Machine-learning estimates, not calculations

| Compound | Symmetry | Case | Theory | Migration barrier [eV] |
|---|---|---|---|---|
| SiC | P63mc | Hf diffusing interstitially, 4H, 1+ charge state | ML-estimated r2SCAN meta-GGA | 2.08 |
| TiO2 | P42/mnm | P migration by the vacancy mechanism, rutile, on O's site, paired with a vacancy of O, charge +1 | ML-predicted r2SCAN meta-GGA | 1.72 |
| TaN | P-6m2 | diffusion of the Hf_{Ta}-V_{Ta} complex, WC-type | surrogate r2SCAN meta-GGA | 4.16 |
| ZnSe | - | Be diffusing interstitially, 2+ charge state | ML-estimated HSE06 hybrid DFT | 0.75 |
| ZnTe | - | Mg diffusing interstitially, 2+ charge state | estimated r2SCAN meta-GGA | 0.76 |
| YOF | R-3m | diffusion of the Lu_{Y}-V_{Y} complex, rhombohedral, 3- charge state | ML-predicted HSE06 hybrid DFT | 3.13 |
| C | Fd-3m | diffusion of the Cd_{C}-V_{C} complex, diamond-cubic, neutral charge state | ML-HSE06 hybrid DFT | 9.06 |
| Al2O3 | C2/m | Ni diffusing interstitially, θ-phase, 1+ charge state | ML-predicted r2SCAN meta-GGA | 0.18 |
| GaP | - | diffusion of the Ni_{Ga}-V_{Ga} complex, neutral charge state | surrogate HSE06 hybrid DFT | 2.36 |
| AlAs | - | diffusion of the P_{As}-V_{As} complex, 3+ charge state | ML-r2SCAN meta-GGA | 2.13 |
| LiTaO3 | R3c | S migration by the interstitial mechanism, rhombohedral, charge 0 | ML-estimated r2SCAN meta-GGA | 0.77 |
| Si | - | diffusion of the Lu_{Si}-V_{Si} complex, 1+ charge state | ML-r2SCAN meta-GGA | 2.48 |
| GaAs | - | O diffusing interstitially, neutral charge state | estimated r2SCAN meta-GGA | 1.9 |
| GaSb | - | Si diffusing interstitially, 2- charge state | surrogate r2SCAN meta-GGA | 0.96 |
| La2O3 | P-3m1 | Zr diffusing interstitially, hexagonal, neutral charge state | surrogate HSE06 hybrid DFT | 1.45 |
| SnO | P4/nmm | C migration by the interstitial mechanism, tetragonal, charge +2 | ML-r2SCAN meta-GGA | 1.05 |
| Ga2O3 | C2/m | H diffusing interstitially, β-phase, 1- charge state | surrogate r2SCAN meta-GGA | 0.69 |
| BeO | P63mc | Nb diffusing interstitially, wurtzite, 2+ charge state | ML-HSE06 hybrid DFT | 1.96 |
| ZnO | P63mc | Y migration by the vacancy mechanism, wurtzite, on Zn's site, paired with a vacancy of Zn, charge -1 | ML-estimated HSE06 hybrid DFT | 1.29 |
| InP | - | W diffusing interstitially, neutral charge state | ML-estimated r2SCAN meta-GGA | 1.23 |
| MgO | Fm-3m | Pt migration by the interstitial mechanism, rock-salt, charge +2 | surrogate r2SCAN meta-GGA | 1.24 |
| ZnS | F-43m | Ge diffusing interstitially, zinc-blende, neutral charge state | surrogate HSE06 hybrid DFT | 0.82 |
| CdTe | F-43m | Au migration by the interstitial mechanism, zinc-blende, charge +1 | ML-estimated r2SCAN meta-GGA | 0.48 |
| BAs | F-43m | Cd migration by the interstitial mechanism, zinc-blende, charge 0 | ML-r2SCAN meta-GGA | 1.43 |
| Si3N4 | P63/m | C diffusing interstitially, β-phase, 2- charge state | ML-estimated r2SCAN meta-GGA | 1.01 |
| Si2N2O | Cmc21 | C migration by the interstitial mechanism, orthorhombic, charge -2 | surrogate r2SCAN meta-GGA | 2.12 |
| Sc2O3 | Ia-3 | F migration by the vacancy mechanism, bixbyite, on O's site, paired with a vacancy of O, charge +3 | ML-HSE06 hybrid DFT | 1.06 |
| InGaAs2 | P-4m2 | I migration by the vacancy mechanism, ordered zinc-blende, on As's site, paired with a vacancy of As, charge -1 | surrogate r2SCAN meta-GGA | 2.79 |
| Ti | P63/mmc | As migration by the vacancy mechanism, hcp, on Ti's site, paired with a vacancy of Ti | ML-predicted r2SCAN meta-GGA | 0.96 |
| Ge | - | Hf diffusing interstitially, 4+ charge state | surrogate HSE06 hybrid DFT | 1.55 |
| NiSi2 | Fm-3m | diffusion of the Cu_{Si}-V_{Si} complex, fluorite-type | ML-predicted r2SCAN meta-GGA | 1.66 |
| ZrO2 | P42/nmc | Ni migration by the interstitial mechanism, tetragonal, charge +1 | ML-predicted r2SCAN meta-GGA | 1.61 |